Estimates, from a fitted model

# ML-estimated band gap energy [eV]; ML-estimated Young's modulus [GPa]; ML-estimated Debye temperature θ_D [K]; ML-estimated bulk modulus B [gigapascals]
Pa-3 Ru0.94Sn0.06O2 is 0.61, 310, 580, 290
tetragonal Bi<sub>0.76</sub>Dy<sub>0.24</sub>VO<sub>4</sub> (I4<sub>1</sub>/amd) is 2.66, 100, 320, 92
cubic Cu<sub>3</sub>LiAsSe<sub>4</sub> (P-43m) is 1.26, 51, 230, 51
BaNa2SiS4 is 4.24, 43, 270, 35.1
STe is 1.38, 33, 170, 17.0
Bi<sub>2</sub>Se<sub>2.81</sub>Te<sub>0.19</sub> is 0.39, 50, 180, 40.7
BiRbTe<sub>2</sub> is 0.58, 39, 160, 27.6
Co<sub>0.98</sub>Fe<sub>0.02</sub>F<sub>2</sub> is 5.53, 90, 420, 106
Y<sub>2</sub>O<sub>5</sub>C is 5.91, 150, 500, 126
ZnCuSr<sub>3</sub>O<sub>6</sub> is 1.79, 140, 400, 114
K2NaBi0.3Sb0.7Br6 is 2.37, 18, 150, 14.7
ZrAg<sub>2</sub>TeO<sub>6</sub> is 2.60, 170, 410, 149
Ge0.11Te0.2Pb0.89Se0.8 is 0.25, 61, 170, 46.8
Cs<sub>0.75</sub>Rb<sub>0.25</sub>Br is 6.85, 21, 150, 15.6
Ge<sub>0.9</sub>Sn<sub>0.1</sub>S<sub>2</sub> is 3.22, 35, 240, 21.1
Zr<sub>2</sub>V<sub>4</sub>Te<sub>3</sub>O<sub>18</sub> is 2.22, 100, 380, 54
Ag<sub>2</sub>P<sub>2</sub>PdSe<sub>7</sub> is 1.51, 24, 150, 22.5
Ge2Os is 0.38, 240, 380, 193
Zn<sub>2</sub>Te<sub>0.3</sub>Se<sub>0.7</sub>MoO<sub>7</sub> is 4.10, 58, 300, 44.1
TaNaGeS<sub>5</sub> is 1.73, 43, 240, 29.3
Si<sub>0.01</sub>H<sub>4</sub>C<sub>0.99</sub>N<sub>2</sub>O is 6.17, 16, 310, 11.0
Na<sub>0.1</sub>Li<sub>2.9</sub>AlN<sub>2</sub> is 3.85, 180, 820, 94
TlCr<sub>5</sub>S<sub>6.8</sub>O<sub>1.2</sub> is 1.08, 100, 320, 71
KLa2Ag3Te5 is 1.32, 43, 170, 34.8
W<sub>0.99</sub>Hf<sub>0.01</sub>S<sub>2</sub> is 2.06, 100, 250, 58
CdSr<sub>3</sub>SiSe<sub>2</sub>S<sub>4</sub> is 3.08, 62, 250, 48.6
Ga0.99Be0.01As is 1.43, 110, 340, 75
BaY<sub>0.99</sub>Tm<sub>0.01</sub>AgS<sub>3</sub> is 2.60, 76, 260, 56
Tl<sub>0.6</sub>In<sub>2</sub>Ag<sub>1.4</sub>SeS<sub>3</sub> is 1.77, 43, 190, 40.8
Bi<sub>3</sub>AgBeS<sub>6</sub> is 1.08, 51, 200, 46.8
CsGdO<sub>0.02</sub>S<sub>1.98</sub> is 3.70, 63, 230, 44.1
BiS<sub>0.71</sub>Se<sub>0.29</sub>I is 1.40, 31, 130, 23.7